Estimates for ideal, clean interfaces

compound; theory; remark; W_sep [J/m2]
Mg (0001)/ZrSi (210) interface; ML-predicted r2SCAN+rVV10; this method has passed no lab check, and failed one on pairs that react; 1.82
I4/mmm TiAl₃ (101)/C2/m TaSb₂ (101̄) stack; ML-predicted r2SCAN+rVV10; -; 2.26
Ir (001)/Al-terminated AlB₂ (0001) interface; ML-predicted r2SCAN+rVV10; this method has passed no lab check, and failed one on pairs that react; 6.18
Pnma Ba₃GeO (010)/Pca2₁ ZrO₂ (110) stack; ML-predicted r2SCAN+rVV10; -; 1.38
I4/m Zr₅Te₄ (100)/Immm CsO (010) stack; ML-predicted r2SCAN+rVV10; this method failed a lab check: work of separation; 0.29
Pm3̄m YZn (110)/F4̄3m SiC (110) stack; ML-predicted r2SCAN+rVV10; this method failed a lab check: work of separation; 3.06
Fm3̄m Pb (100)/I4/mcm W₂B (211) stack; ML-predicted r2SCAN+rVV10; -; 2.14
R3̄c MgCO₃ (101̄4)/I4/mcm BaTe₂ (100) stack; ML-predicted r2SCAN+rVV10; -; 0.41
Al₃Sc (111)/BaSO₄ (100) interface; ML-predicted r2SCAN+rVV10; this method failed a lab check: a work of adhesion's change between two substrates; 0.69
Fd3̄m Ge (110)/P4/nmm LaOF (001) stack; ML-predicted r2SCAN+rVV10; -; 0.72
I4/mcm Nb₅Si₃ (101)/C2/m TaSb₂ (001) stack; ML-predicted r2SCAN+rVV10; -; 3.94
Pm-3m SrHg(110) on Fm-3m TaC(100); ML-predicted r2SCAN+rVV10; -; 1.39
Pnma SrCaGe (001)/Pnma Sr₂Ge (010) stack; ML-predicted r2SCAN+rVV10; -; 1
Pm-3m ErMg(110) on P-31m Ta2N(10-10); ML-predicted r2SCAN+rVV10; -; 3.26
I4̄2d CuGaSe₂ (101)/Fm3̄m SrF₂ (110) stack; ML-predicted r2SCAN+rVV10; -; 0.33
Pm3̄m CsAu (110)/Pmc2₁ AlInN₂ (100) [wurtzite (11-20)] stack; ML-predicted r2SCAN+rVV10; -; 0.74
K (110)/Mo₂N (001) interface; ML-predicted r2SCAN+rVV10; this method has passed no lab check, and failed one on pairs that react; 0.82
P6₃/mcm Mn₅Ge₃ (101̄0)/P6₃/mmc Zr₃Al₃C₅ (0001) stack; ML-predicted r2SCAN+rVV10; -; 2.18
P6₃/mmc La (0001)/Cmcm Nb₂B₃ (111) stack; ML-predicted r2SCAN+rVV10; -; 3.05
C2/m Ni₃Sn₄ (100)/C2/m TaTe₂ (201̄) stack; ML-predicted r2SCAN+rVV10; -; 1.4
Pnma YF3(010) on F-43m ZnTe(110); ML-predicted r2SCAN+rVV10; -; 0.27
Hf (0001)/N-terminated MoN (112̄0) interface; ML-predicted r2SCAN+rVV10; this method has passed no lab check, and failed one on pairs that react; 4.54
Fm3̄m SrSe (100)/P4₂/mnm TiO₂ (100) stack; ML-predicted r2SCAN+rVV10; -; 0.72
I4₁/amd YSi₂ (001)/P4/nmm TaMoN (001) stack; ML-predicted r2SCAN+rVV10; -; 1.4